Machine-learning estimates, not calculations

| crystal | functional | separation work [J/m²] |
|---|---|---|
| rhombohedral PtTe(0001)/orthorhombic W2C(101) stack | ML-estimated r2SCAN+rVV10 | 2.31 |